Learned estimates of DFT results for known or invented materials

formula; symmetry; functional; index of refraction (n)
MoGa₆O₁₂; P1̄; ML-HSE06; 2.07
YBeInSe3; R3m; ML-HSE06; 2.73
SrBa₂SeO₆; Fm3̄m; ML-r²SCAN; 1.95
InYTe₃; Ama2; ML-r2SCAN and r2SCAN+rVV10; 2.80
YbOF; P4/nmm; ML-PBEsol+U; 1.98
CsSb₄O₆Br; P6/mmm; ML-r²SCAN; 2.03
Mn₂SO₄; P2/c; ML-r2SCAN and r2SCAN+rVV10; 1.86
Ag2PtS2Se; Cmc21; ML-r2SCAN and r2SCAN+rVV10; 3.66
Zr₃MgCa₂N₆; I4₁/amd; ML-HSEsol, of the electrons alone, at long wavelengths; 2.77
SnHf₈Ra₉O₂₇; P3̄1m; ML-r2SCAN, of the electrons alone, at long wavelengths; 2.08
Cu₃Pb₂O₅; Cmmm; ML-PBEsol+U; 2.96
Zn₇VNa₃S₃O₁₆; P2₁/m; ML-HSE06; 1.76
CaSiN2; Pbca; ML-HSE06; 2.11
B₂P₂O₇F₂; P1; ML-r2SCAN and HSE06; 1.510
Si₂Se₃S; Cm; ML-r2SCAN and r2SCAN+rVV10; 2.12
SnGe₇Se₈; R3m; ML-r2SCAN and r2SCAN+rVV10; 4.52
MgZrScAl2N5; P1; ML-r²SCAN; 2.43
AsCrO4; Cc; ML-r²SCAN; 2.07
Y₃LiSiS₇; P6₃; ML-HSE06; 2.47
Al₂BaSiSe₆; P1; ML-r²SCAN; 2.35
NiLaTeO₆; C2; ML-r2SCAN+U and HSE06; 2.07
InBiGeO₅; C2/c; ML-HSE06; 2.07
manganotantalite (Ta₂MnO₆); -; ML-HSE06, on the structure from r2SCAN+U, of the electrons alone, at long wavelengths; 2.11
SiOS; C2; ML-HSE06; 1.77
Ba2Ge2Bi; P21/m; ML-HSEsol, of the electrons alone, at long wavelengths; 3.85
ZrNa₂As₂; P4̄m2; ML-r2SCAN, of the electrons alone, at long wavelengths; 2.81
AlGaBaSe₄; P4/nbm; ML-HSE06; 2.26
Ag2Cd3F8; C2/m; ML-HSE06; 1.552
Sr₂BaNF₄; Cmmm; ML-HSE06; 1.660
PbCuSeO₆H₂; P2₁/m; ML-HSE06; 1.84
MoTaO₅; C2/c; ML-HSE06; 2.42
MoRb₂O₄; C2/c; ML-r2SCANh, of the electrons alone, at long wavelengths; 1.594